Neither calculated nor measured, every value below is a machine-learned model's estimate of what the named method would find. Some random noise has been added.

When Nb(110) on TiN(110) (rock salt structure) with 3.4 atoms/nm² of H between them (remark: this method has passed no lab check, and failed one on pairs that react) is treated with ML-estimated r2SCAN+rVV10, the relaxed film-substrate work of separation is 3.4 J/m².
The value we adopt for the ML-estimated r2SCAN relaxed work of separation (cost per unit area of detaching the film, with the impurity on the more favourable face) of Au(111) bonded to MnP-type NiGe(011) with 4.7 atoms/nm² of B in between (remark: not checked against measurements) is 1.2 J/m².
Q: What is the ML-estimated r2SCAN segregation energy (dopant energy at the best interface site minus that inside the semiconductor) for the Hf_i defect at the buried interface of LaGe-covered Si(110) (remark: an idealized interface)? A: -2.3 eV.
The value we adopt for the ML-estimated r2SCAN interface segregation energy (lowest-energy interface site minus semiconductor bulk site) of Se substituting for Si at the Zn/Si(111) interface (remark: an idealized interface) is -2.4 eV.
If you need the dopant segregation energy (positive if the dopant prefers the semiconductor interior to every interface site) for the HfGe (FeB type)/Si(001) heterointerface hosting Pd at an interstitial site (remark: an idealized interface), ML-estimated r2SCAN gives -1.79 eV.
Entry for Sb substituting for Ge adjacent to a single In atom replacing Si in SiGe (remark: all defects neutral): ML-estimated HSE06 binding energy = 1.68 eV.
The ML-estimated r2SCAN functional places the interface segregation energy for one Be atom in place of a host Si atom at the junction of Ni2Ga3 (relaxed from COD 7221118) and Si(110) (remark: an idealized interface) at -1.7 eV.
Our ML-estimated HSE06 estimate of the neutral-pair binding energy (positive when the pair is more stable than its separate neutral parts) for a defect pair in monolayer MoTe2 with one Nb atom in place of a host Te atom next to the Ru adatom is 0.9 eV.
For the Ba(110)/TaN-ended ε-Fe2N-type Ta2N(10-11) junction incorporating Cl impurities at 1.3e15 cm⁻² (remark: this method has passed no lab check, and failed one on pairs that react), the ML-estimated r2SCAN+rVV10 relaxed work of separation is 0.60 J/m2.
For the dopant segregation energy for the YGa (relaxed from COD 2310244)/Si(111) interface with an interstitial H atom (remark: an idealized interface), the ML-estimated r2SCAN value is -3.4 eV.
For the vanadium interstitial next to a single Al atom replacing Si in Si (Fd-3m), the pairing energy (isolated neutral defects minus neutral pair, positive if bound) at the ML-estimated HSE06 level of theory is about 1.56 eV.
ML-estimated r2SCAN relaxed separation energy per unit area for Ag(111) deposited over Ti impurities at 7.2e14 cm⁻² on ε-TaN-type TaN(10-11) (remark: not checked against measurements): about 2.15 J/m².
ML-estimated r2SCAN+rVV10 separation energy per unit area (after relaxation, impurity kept on the side that minimizes the energy) for the CuPd(110)/monoclinic tungsten trioxide-type WO3(010) boundary decorated with 0.83 ML of Mn (remark: this method failed a lab check: a work of adhesion's change between two substrates): 2.2 J/m2.
Method: ML-estimated r2SCAN; property: work of adhesion (energy per area to part the interface into relaxed surfaces, leaving the impurity where the energy is lower); structure: SrVO3(110) (cubic perovskite structure) covered first with 12.1 atoms/nm² of Zr and then with Al(001) (remark: not checked against measurements); value: about 2.6 J/m².
For an extra Ta atom between lattice sites and Re occupying one Si site on neighbouring sites in SiGe (F-43m), ML-estimated HSE06 gives the pair binding energy (neutral charge states, negative if unbound) as 2.7 eV.
For a single F interstitial trapped by a vacant site bordered by four P in substitutional positions in germanium (remark: all defects neutral), the ML-estimated HSE06 stepwise interstitial binding energy is about 1.2 eV.
